Machine-learning estimates, not calculations

Formula & Functional & Remark & Work of separation [J/m²] \\
\hline
Li(110) on Ga2O3(010) (β-gallia structure) & estimated r2SCAN+rVV10 & this method failed a lab check: a work of adhesion's change between two substrates & 3.06 \\
orthorhombic Nb$_5$B$_6$(010)/tetragonal Hf$_2$Si(101) & estimated r2SCAN+rVV10 & - & 4.34 \\
P6/mmm NbAu2(11-20) on I41/amd TiO2(112) & estimated r2SCAN+rVV10 & this method failed a lab check: work of separation & 1.42 \\
AuCu3-type TmIn$_3$(100)/tetragonal PbTiO$_3$(100) & estimated r2SCAN+rVV10 & this method failed a lab check: work of separation & 1.67 \\
orthorhombic antiperovskite Sr$_3$SiO(010)/B1 KI(100) & estimated r2SCAN+rVV10 & - & 0.45 \\
monoclinic Ga$_2$O$_3$(100)/tetragonal GeO$_2$(110) & estimated r2SCAN+rVV10 & - & 0.66 \\
orthorhombic ZrGe$_2$(010)/NaTl-type LiGa(111) & estimated r2SCAN+rVV10 & - & 1.42 \\
hexagonal MgB$_2$(10$\bar{1}$0)/L10 MnPt(110) & estimated r2SCAN+rVV10 & - & 3.66 \\
Chevrel-phase Mo$_3$Te$_4$(01$\bar{1}$2)/orthorhombic Sc$_2$Te$_3$(001) & estimated r2SCAN+rVV10 & this method failed a lab check: work of separation & 0.46 \\
cubic Mo$_3$Ge(110)/orthorhombic BaZnF$_4$(010) & estimated r2SCAN+rVV10 & this method failed a lab check: work of separation & 1.12 \\
cubic SrMg(110)/L12 ThRh$_3$(111) & estimated r2SCAN+rVV10 & - & 2.45 \\
Fm-3m Cu(110) on P63/mmc CaIn2P2(0001) & estimated r2SCAN+rVV10 & this method failed a lab check: work of separation & 2.35 \\